## Ni2CuPdGe2 (P4mm, No. 99)
ML-r²SCAN results
ΔE_f: -0.26 eV atom⁻¹

## RbKAgO(PO3) (P-1)
ML-GW (G0W0 from r2SCAN) results
predicted band gap E_g: 5.01 eV

## Fm-3m NaBr(100) on F-43m GaAs(110), fit 2
ML-r2SCAN+rVV10 results
remark: this method failed a lab check
interface separation energy: 0.19 J/m^2

## monolayer BiOI supported on Mg(0001)
ML-r2SCAN+rVV10 with HSE06 band edges results
remark: this method failed a lab check
Schottky barrier to the conduction band: -0.56 eV

## BaTi0.5Ge0.5O3/KTaO3 heterojunction, strained to SrZr0.25Ti0.75O3 (001)
an ML model of a dielectric-dependent hybrid + SOC results
remark: this method failed a lab check
conduction-band offset (KTaO3 minus BaTi0.5Ge0.5O3): -0.75 eV

## Ti3SnO (C2/m, No. 12)
ML-r²SCAN results
ΔE_f: -1.27 eV atom⁻¹

## Na6O(PO4)Cl (F-43m, No. 216)
ML-HSE06 results
predicted band gap E_g: 4.05 eV

## fcc Ag(100)/tetragonal Ag4SiO4(101) Schottky contact
ML-r2SCAN+rVV10 with HSE06 band edges results
remark: this method failed a lab check
Schottky barrier to the conduction band: 0.58 eV

## CoO2 (Pnma)
ML-r²SCAN results
shear modulus: 84 GPa

## BaBiO4 (I41/a, No. 88), (101) facet, from the bulk band edges
ML-r²SCAN results
ionisation energy: 5.39 eV

## La6Ca23Sb (Fm-3m, No. 225), neutral calcium vacancy, in the calcium-rich limit
ML-r²SCAN results
formation energy E_f: 0.80 eV

## KInO2 (R-3m, No. 166), hydrogen at an interstitial site
ML-HSE06 results
remark: further charges may be stable
(0/1-) acceptor level above the valence band: 3.67 eV

## InBi2 (I4/mmm)
ML-r2SCAN+rVV10 results
bulk elastic modulus: 47.1 GPa

## Ca2SbN3 (Cc, No. 9)
ML-r²SCAN results
electronic part of the relative permittivity at the r²SCAN level: 5.28

## Ti4VSe8 (C2/m, No. 12)
ML-r2SCAN+rVV10 results
ΔE_f: -1.31 eV atom⁻¹

## fcc Ni(100) on a tetragonal Bi2OS2(001) substrate
ML-r2SCAN+rVV10 results
remark: this method failed a lab check
interface separation energy: 2.42 J/m^2

## amorphous Ta-Hf (15 at.% Hf, balance Ta)
ML-r²SCAN results
remark: a learned potential made the glass
density (d): 15.41 g cm⁻³

## BaAl2Si4 (Cmc21, No. 36), (010) facet
ML-r²SCAN results
E_surf: 0.81 J/m^2

## amorphous Y64Si19Mg12La5 oxide
an ML model of a learned potential results
mass per unit volume: 4.60 g cm⁻³

## Hf3Ta5Nb10Pd2 (P31m, No. 157), (2-1-13) facet
ML-r²SCAN results
electron work function: 4.33 eV

## PbLa2O4 (I-42d, No. 122), (100) facet
ML-r2SCAN+rVV10 results
ionisation energy: 4.58 eV

## Ta5Ga (P4/mmm, No. 123)
ML-r²SCAN results
shear modulus: 67 GPa

## Sc7In24GaS48 (R3, No. 146)
ML-HSE06 results
predicted band gap E_g: 2.20 eV

## amorphous Ta-Al-Si-O (cation ratio Ta:Al:Si = 62:28:10)
ML-r2SCAN+rVV10 results
remark: a learned potential made the glass
density (d): 6.10 g cm⁻³